Ca<sub>2</sub>SmNbO<sub>6</sub> (Fm-3m); ML-HSE06; refractive index anisotropy (Δn): 0.01
AgHgTeSe<sub>3</sub> (C2/m); ML-r2SCAN+rVV10; visible transmittance T<sub>vis</sub> at a film thickness of 10 nm: 27 %
B<sub>14</sub>H<sub>8</sub>Al<sub>4</sub>O<sub>6</sub> (P-1); ML-r2SCAN+rVV10 shifted to the HSE06 gap; Δn(589 nm): 0.5
ZnTe(100) with a Nb<sub>3</sub>Te(100) overlayer, fit 2; ML-r2SCAN+rVV10; shortest nearest-neighbour distance across the interface: 2.7 angstrom